Rough figures, taken from calculations and perturbed at random.

For gold interstitial migration in ordered zinc-blende Si0.5Ge0.5 (F-43m, cubic, charge state +1), the migration barrier (in all three dimensions) expected from approximate r2SCAN meta-GGA is about 0.27 eV.
With exchange and correlation described by approximate HSE06 hybrid DFT, the transition level above valence band (0/-1) for a hydrogen–boron defect pair (H_i–B_Si) in 4H-silicon carbide (P63mc, hexagonal) is about 3.4 eV.
With the approximate r2SCAN meta-GGA functional, the unrelaxed work of separation for a Sn3Y/a-HfO2 gate stack (remark: a learned potential made the glass) works out to about 1.10 J/m².
Approximate HSE06 hybrid DFT segregation energy (from the interior of GaN) for cadmium substituted for gallium or indium at the interface between In0.25Ga0.75N and the GaN(0001) substrate (2.85×10¹⁴ cm⁻²) (remark: a nearly equal site gives another shift): -0.23 eV.
The approximate r²SCAN (VASP, relaxed) functional places the shift of the electron barrier for the amorphous Ti0.50(Si,Ge)0.50 contact to Si0.5Ge0.5 with Si replaced by Ga at film site 11 (sample 4, neighbouring atoms 6 Ti, 1 Ge and 2 Si) at about -0.21 eV.
The approximate r²SCAN+rVV10 with HSE06 band edges result for the conduction offset (film less substrate) of an orthorhombic SrGa2Te4(010)/hexagonal InGaO3(10-10) junction is 0.25 eV.
For the conduction band offset (Si0.5Ge0.5 less Si) for the Si0.5Ge0.5/Si(111) heterointerface (remark: the alloy is an ordered stand-in), the approximate HSE06 hybrid DFT value is -0.17 eV.
The approximate HSE06 hybrid DFT number for the binding energy (positive if they attract) (Zn_Si(-2) + Na_i(+1) → Zn_Si–Na_i(-1)) of a sodium–zinc defect pair (Na_i–Zn_Si) in silicon-I is about 0.6 eV.
The approximate r2SCAN meta-GGA number for the lowest energy found relative to the nearest pair (charge -2, 4.77 Å apart) of C on S's site next to a vacancy of S in 2H-MoS2 (P63/mmc) is 0.57 eV.
Estimated segregation energy (from the interior of In0.5Ga0.5As) for B replacing Al, Ga or In at the interface of In0.5Al0.5As grown on (001) In0.5Ga0.5As (1.44×10¹⁴ cm⁻²) (approximate HSE06 hybrid DFT): about 0.00 eV.
